Surrogate-model predictions

[ML-predicted r²SCAN+rVV10] cubic SrF2(111) with a hexagonal SrAg5(10-10) overlayer (remark: this method failed a lab check: work of separation): work of separation W_sep = 0.58 J m⁻²
[ML-predicted r²SCAN+rVV10] orthorhombic HfSi(001) with an orthorhombic Nb3B4(001) overlayer: work of separation W_sep = 3.74 J m⁻²
[ML-predicted r²SCAN+rVV10] scheelite-type CaZnF4(001) with a cubic ZrO2(110) overlayer: work of separation W_sep = 1.26 J m⁻²
[ML-predicted r²SCAN+rVV10] rhombohedral InF3(0001) with a hexagonal BN(0001) overlayer: work of separation W_sep = 0.29 J m⁻²
[ML-predicted r²SCAN+rVV10] Ag(001) on SrVO3(110) (cubic perovskite structure) (remark: this method has passed no lab check, and failed one on pairs that react): work of separation W_sep = 0.79 J m⁻²
[ML-predicted r²SCAN+rVV10] rhombohedral MoB2(01-12) with a bcc Cs(110) overlayer: work of separation W_sep = 1.1 J m⁻²
[ML-predicted r²SCAN+rVV10] I4/mcm W5Si3(100) on I4/mmm TiGa3(101): work of separation W_sep = 2.86 J m⁻²
[ML-predicted r²SCAN+rVV10] CsCl-type NdZn(100) with a tetragonal Ni2B(211) overlayer: work of separation W_sep = 3.47 J m⁻²
[ML-predicted r²SCAN+rVV10] trigonal MgI2(0001) with a B2 YAg(110) overlayer (remark: this method failed a lab check: work of separation): work of separation W_sep = 0.34 J m⁻²
[ML-predicted r²SCAN+rVV10] tetragonal ZnSnAs2(110) with a bcc Cr(110) overlayer (remark: this method failed a lab check: work of separation): work of separation W_sep = 2.48 J m⁻²
[ML-predicted r²SCAN+rVV10] bcc Ta(110) with a MAX-phase Zr2InN(0001) overlayer: work of separation W_sep = 4.24 J m⁻²
[ML-predicted r²SCAN+rVV10] tetragonal NbP(001) with a cubic ZrC(100) overlayer: work of separation W_sep = 5.21 J m⁻²